crystal	method	remark	conduction band offset ΔEc (positive if lower in In0.375Al0.4375Ga0.1875P) [eV]
In0.375Al0.4375Ga0.1875P/AlAs0.9375Sb0.0625 on InP(001)	ML-HSE06 + SOC	this method failed a lab check	0.1